These calculated values have been blurred a little, so none is exact

The F_i-O_i pair in 4H-SiC was studied in approximate HSE06, where its thermodynamic charge transition level (+1/-1) from the valence band equals 1.87 eV.
A complex of tantalum at a hafnium site and a N_i interstitial in baddeleyite-type HfO2 was studied in approximate HSE06 (remark: Ta_Hf–N_i can rearrange into a lower defect), where its transition level above valence band (+4/+3) equals 1.29 eV.
The Cl_O-Cl_O pair in α-Al2O3 [R-3c] was studied in approximate HSE06 (remark: at or just beyond a band edge in HSE06), where its 0/-1 ionization level above the VBM equals 8.57 eV.